Estimates, from a fitted model

Columns: ML-estimated C_44 [GPa]; ML-estimated thermal conductivity [W/(m K)]
NiO2, 24.6 61
Mg10P6O25, 54 4.7
europium titanium niobium oxide EuTi0.98Nb0.02O3, 109 4.1
SeF6, 2.46 1.5
Sr2.99Mg0.01Fe1.96Al0.04Si3O12, 64 4.9
Ba3Bi2SO5, 21.6 1.1
K3Be2I7, 5.1 0.63
intermetallic Ni0.88Cu0.12, 119 160